Estimated by a model fitted to DFT

crystal & functional & remark & ideal work of separation (W_sep) [J/m^2] \\
\hline
Fm-3m AcH2(111) on Pm-3m Ni3Si(110) & surrogate r²SCAN+rVV10 & - & 2.99 \\
P63/mmc Ti3Al(10-10) on Pnma SrZnO2(001) & surrogate r²SCAN+rVV10 & this method failed a lab check: work of separation & 3.4 \\